Crystal & Theory & Remark & Result \\
\hline
interface of In$_{0.1875}$Ga$_{0.8125}$As$_{0.25}$Sb$_{0.75}$ with In$_{0.5625}$Al$_{0.4375}$As$_{0.9375}$Sb$_{0.0625}$, (001) orientation, at the in-plane lattice constant of InP & ML-HSE06+SOC & this method failed a lab check & ΔE$_{v}$ (In$_{0.1875}$Ga$_{0.8125}$As$_{0.25}$Sb$_{0.75}$ relative to In$_{0.5625}$Al$_{0.4375}$As$_{0.9375}$Sb$_{0.0625}$) 0.84 eV \\
interface of AlAs with Al$_{0.5625}$Ga$_{0.4375}$As$_{0.25}$Sb$_{0.75}$, (001) orientation, at the in-plane lattice constant of InP & ML-HSE06+SOC & this method failed a lab check & ΔE$_{v}$ (AlAs relative to Al$_{0.5625}$Ga$_{0.4375}$As$_{0.25}$Sb$_{0.75}$) -0.86 eV \\